Surrogate-model predictions

Q: What does ML-r²SCAN+rVV10 give for cubic MgPd (111) covered by orthorhombic V3B4 (110)?
A: The ideal work of separation (W_sep) is 3.06 J m-2.

Task: estimate the ML-r²SCAN+rVV10 result for cubic CsH (110) covered by fcc Au (100) (remark: this method failed a lab check: work of separation).
Answer: ideal work of separation (W_sep) 1.1 J m-2

Q: What does ML-r²SCAN+rVV10 give for cubic SrF2 (110) covered by rhombohedral Ni3S2 (01-12) (remark: this method failed a lab check: work of separation)?
A: The ideal work of separation (W_sep) is 0.69 J m-2.

Q: What does ML-r²SCAN+rVV10 give for hexagonal Zr (10-10) covered by β-Ta2N (10-10)?
A: The ideal work of separation (W_sep) is 4.67 J m-2.